SrRbTe2O7 (space group Ama2)
functional: ML-r2SCAN
remark: without LO-TO splitting
highest zone-center phonon: 780 cm⁻¹

YSc2Zn (space group Immm)
functional: ML-r2SCAN
plasma frequency: 3.03 eV

LaAlGe3 (lanthanum aluminum germanide) (space group Amm2), Al_La + La_Al antisite pair, charge: 0
functional: ML-r2SCAN
energy to exchange two nearby atoms: 2.57 eV

RbK3Al2Ge2 (rubidium potassium aluminum germanide) (space group P1)
functional: ML-HSE06
predicted band gap: 0.67 eV

film of TiRu on AlSb(110)
functional: ML-r2SCAN
interface energy: 0.95 J/m²

HgZn2In4Se9 (mercury zinc indium selenide) (space group P-1)
functional: ML-r2SCAN+rVV10
electron effective mass: 0.133 electron masses

amorphous Ta63Ba24Al13 oxynitride with 42% N
functional: ML-r2SCAN+rVV10
remark: a learned potential made the glass
Young's modulus: 91 GPa

SrIrSi (space group Cmce), (100) surface
functional: ML-RPBE
work function: 2.08 eV

NaTi2(PO4)3 (sodium titanium phosphate) (space group R-3c)
functional: ML-r2SCAN
mean linear thermal expansion at 300 K: 3.4 ppm/K

amorphous Ge10Te80Se10
functional: ML-r2SCAN with HSE06's shift
remark: a learned potential made the glass; this method failed a lab check
predicted Tauc gap: 0.60 eV

Ca5Si2N6 (space group C2/m), phosphorus dopant on a silicon site, in the growth that favours it most
functional: ML-r2SCAN with HSE06 band edges
remark: further charges may be stable
formation energy with Fermi level in mid gap: 0.29 eV

BaGeF6 (barium hexafluorogermanate) (space group Fm-3m), at 300 K
functional: ML-r2SCAN
isotopically pure lattice thermal conductivity: 1.81 W/(m K)